Surrogate-model predictions

With surrogate r2SCAN+rVV10, we obtain for P63/mmc C(0001) on P-62m Pd2Si(10-10) a work of separation of 0.49 J/m2.